Machine-learning estimates (not first-principles results).

[ML-r2SCAN with hybrid band edges] 4H-SiC/a-Sc0.7Al0.3O0.91N0.39 interface (remark: a learned potential made the glass; this method failed a lab check): conduction band offset (barrier for electrons) = 0.4 eV